Estimates for ideal, clean interfaces

| compound | method | remark | interfacial work of separation [J m-2] |
|---|---|---|---|
| tetragonal Zr₃Te(110) grown on tetragonal BaWO₄(001) | surrogate r2SCAN+rVV10 | this method failed a lab check: work of separation | 1.39 |
| hexagonal Nb₂AlC(0001) grown on cubic Ge(111) | surrogate r2SCAN+rVV10 | this method failed a lab check: work of separation | 3.28 |
| orthorhombic ScSi(010) grown on orthorhombic ScGe₂(001) | surrogate r2SCAN+rVV10 | - | 2 |
| C49 ZrSi₂(021) grown on rhombohedral RbTbSe₂(0001) | surrogate r2SCAN+rVV10 | this method failed a lab check: work of separation | 0.37 |
| trigonal HfS₂(0001) grown on cubic Cs₂GeF₆(111) | surrogate r2SCAN+rVV10 | - | 0.19 |
| CrB-type TaB(001) grown on CrVO4-type InVO₄(010) | surrogate r2SCAN+rVV10 | this method failed a lab check: work of separation | 2.66 |
| tetragonal Pt₃Ge(211) grown on anti-ThCr2Si2-type La₂BiO₂(103) | surrogate r2SCAN+rVV10 | - | 1.82 |
| cubic PtSn₂(111) grown on cubic VFeSb(110) | surrogate r2SCAN+rVV10 | this method failed a lab check: work of separation | 1.91 |